A fitted model's guesses for materials that may not exist

With ML-r²SCAN+rVV10, we obtain for Y₂Si₂O₇(110) covered by Ag(111) (remark: this method failed a lab check) a separation work of 0.69 J/m2. Calculations on TiC(001) covered by Rh(111) with ML-r²SCAN+rVV10 (remark: this method failed a lab check) yield a separation work of 3.74 J/m2. Calculations on corundum-type Al₂O₃(0001) covered by AgMg(110) with ML-r²SCAN+rVV10 (remark: this method failed a lab check) yield a separation work of 1.49 J/m2. Calculations on Na(110) on LaGaO3(010) (orthorhombic perovskite structure) with ML-r²SCAN+rVV10 (remark: this method failed a lab check) yield a separation work of 1.89 J/m2. With ML-r²SCAN+rVV10, we obtain for WSi₂(001) covered by Ir(001) (remark: this method failed a lab check) a separation work of 5.55 J/m2. With ML-r²SCAN+rVV10, we obtain for Zn(0001) on PtSi(111) (MnP structure) (remark: this method failed a lab check) a separation work of 1.73 J/m2. With ML-r²SCAN+rVV10, we obtain for Al₂SiO₅(101) covered by CoAl(110) (remark: this method failed a lab check) a separation work of 0.87 J/m2. With ML-r²SCAN+rVV10, we obtain for Cu(001) on TiAl-ended Ti3AlC(001) (antiperovskite structure) (remark: this method failed a lab check) a separation work of 3.21 J/m2. Calculations on B-terminated ScB₂(112̄1) covered by V(110) with ML-r²SCAN+rVV10 (remark: this method failed a lab check) yield a separation work of 5.61 J/m2. Calculations on PtCoO₂(112̄0) covered by In(101) with ML-r²SCAN+rVV10 (remark: this method failed a lab check) yield a separation work of 1.97 J/m2. Calculations on NaTaO₃(010) covered by Cu₃Au(111) with ML-r²SCAN+rVV10 (remark: this method failed a lab check) yield a separation work of 0.61 J/m2. Calculations on Ga-terminated Ti₂GaC(0001) covered by Ir(001) with ML-r²SCAN+rVV10 (remark: this method failed a lab check) yield a separation work of 5.07 J/m2.